# Approximate values from a learned model for materials that may not exist (not calculations)

At the ML-r2SCAN+rVV10 level, K2P2S6 (Immm) (300 K) shows a kL (no isotope scattering) of 0.76 W/mK. At the ML-HSE06 on a learned potential's paths level, Va_Ac migration in AcInO3 (P6_3cm) (ion charge: 3, path: the easiest) shows an activation barrier for hopping of 2.48 eV. According to ML-r2SCAN meta-GGA, ZnTiO3 (Pnma) (remark: without LO-TO splitting) has a highest-frequency Γ mode without LO–TO splitting of 772 cm⁻¹. According to ML-r2SCAN meta-GGA, Nb2Fe3Be (R-3m) has an estimated electronic band gap of 0.00 eV. At the ML-r2SCAN+rVV10 level, amorphous Co80Si20 oxide (remark: a learned potential made the glass) shows a formation energy per atom (E_form) of -1.96 eV atom⁻¹. According to ML-r2SCAN+rVV10 with HSE06 band edges, a PbFCl-type LaSF (001)/tetragonal ZrO2 (001) junction has a valence-band edge of the film above that of the substrate of 1.88 eV. According to ML-r2SCAN meta-GGA, the (100) surface of Al3As2PS12 (P41) has an E_vac − E_VBM of 6.15 eV. At the ML-r2SCAN and r2SCAN+rVV10 level, Ba2MgIn2P4 (C2/m) shows a static dielectric constant of 25.9.